Machine-learning estimates, not calculations

{"compound": "CaCu5-type ThIr₅ (0001)/CsCl-type PrHg (110)", "method": "ML-r2SCAN+rVV10", "work of separation [J/m²]": 3.96}
{"compound": "trigonal NiTe₂ (0001)/fcc Co (111)", "method": "ML-r2SCAN+rVV10", "work of separation [J/m²]": 2.07}
{"compound": "tetragonal Nb₂₁S₈ (100)/CaCu5-type ThIr₅ (10-10)", "method": "ML-r2SCAN+rVV10", "work of separation [J/m²]": 4.25}
{"compound": "Fm-3m La(111) on P63mc AlN(0001)A", "method": "ML-r2SCAN+rVV10", "remark": "this method failed a lab check: work of separation", "work of separation [J/m²]": 3.21}
{"compound": "I4/mmm Sr4P2O(001) on F-43m AgI(100)", "method": "ML-r2SCAN+rVV10", "work of separation [J/m²]": 0.9}
{"compound": "orthorhombic PtSi (100)/hexagonal Ti₃Se₄ (11-20)", "method": "ML-r2SCAN+rVV10", "work of separation [J/m²]": 1.2}
{"compound": "cubic ThN (111)/cubic La (111)", "method": "ML-r2SCAN+rVV10", "work of separation [J/m²]": 2.54}
{"compound": "B₂₇-TiB (101)/monoclinic ZrTe₃ (001)", "method": "ML-r2SCAN+rVV10", "work of separation [J/m²]": 2.49}
{"compound": "Fm-3m Pt(110) on I4/mmm Gd2BiO2(001)", "method": "ML-r2SCAN+rVV10", "work of separation [J/m²]": 4.12}
{"compound": "Os(0001) on Re-ended ReB2(0001) (rhenium diboride structure)", "method": "ML-r2SCAN+rVV10", "remark": "this method has passed no lab check, and failed one on pairs that react", "work of separation [J/m²]": 6.7}
{"compound": "Cr(110) on KMgF3(110) (cubic perovskite structure)", "method": "ML-r2SCAN+rVV10", "remark": "this method failed a lab check: a work of adhesion's change between two substrates", "work of separation [J/m²]": 0.83}
{"compound": "rhombohedral CsICl₂ (10-11)/hexagonal CrSi₂ (10-10)", "method": "ML-r2SCAN+rVV10", "work of separation [J/m²]": 1.98}
{"compound": "P-3m1 TiTe2(0001) on Fm-3m Ag(111)", "method": "ML-r2SCAN+rVV10", "work of separation [J/m²]": 1}
{"compound": "cubic KZnF₃ (110)/tetragonal AgAlS₂ (101)", "method": "ML-r2SCAN+rVV10", "work of separation [J/m²]": 1.07}
{"compound": "bcc Nb (110)/tetragonal Nb₄N₅ (100)", "method": "ML-r2SCAN+rVV10", "work of separation [J/m²]": 3.8}
{"compound": "cubic ZrB₁₂ (110)/bcc W (110)", "method": "ML-r2SCAN+rVV10", "work of separation [J/m²]": 5.53}
{"compound": "fcc Th (100)/trigonal Nd₂O₂S (0001)", "method": "ML-r2SCAN+rVV10", "remark": "this method failed a lab check: work of separation", "work of separation [J/m²]": 1.52}
{"compound": "cubic AuZn (111)/CaCu5-type YCo₅ (0001)", "method": "ML-r2SCAN+rVV10", "work of separation [J/m²]": 3.45}
{"compound": "rhombohedral RbLuO₂ (10-14)/trigonal SrMg₂As₂ (0001)", "method": "ML-r2SCAN+rVV10", "work of separation [J/m²]": 0.85}
{"compound": "cubic YH₂ (110)/tetragonal CoSn₂ (101)", "method": "ML-r2SCAN+rVV10", "work of separation [J/m²]": 1.53}
{"compound": "orthorhombic BaCu₂Se₂ (100)/monoclinic In₂Ge₂O₇ (110)", "method": "ML-r2SCAN+rVV10", "work of separation [J/m²]": 1.17}
{"compound": "hcp Lu (10-11)/zircon-type HfSiO₄ (100)", "method": "ML-r2SCAN+rVV10", "remark": "this method failed a lab check: work of separation", "work of separation [J/m²]": 1.9}
{"compound": "B20 PdGa (100)/tetragonal MoSi₂ (001)", "method": "ML-r2SCAN+rVV10", "work of separation [J/m²]": 2.72}
{"compound": "mullite-type Bi₂Al₄O₉ (010)/CdSb-type ZnAs (010)", "method": "ML-r2SCAN+rVV10", "work of separation [J/m²]": 0.61}